Estimates from a network trained on simulations for materials that may not exist (not calculations):

crystal & symmetry & case & method & result \\
\hline
Ba1 Li3 Mg2 S9 Sb3 & P2$_{1}$/c & - & ML-r²SCAN+rVV10 & valence-band hole effective mass 1.3 mₑ \\
Br2 Cl1 Hg3 Sb1 & Pm & carriers: both & ML-HSE06 with spin-orbit coupling where it matters, averaged at 300 K & direction-averaged hole mass from HSE06 0.21 mₑ \\
Bi6 La12 O7 Se2 & P$\bar{1}$ & - & ML-r²SCAN+rVV10 & valence-band hole effective mass 0.9 mₑ \\
Ag1 Cl6 La1 Na2 & P2$_{1}$/c & - & ML-r²SCAN+rVV10 & valence-band hole effective mass 4 mₑ \\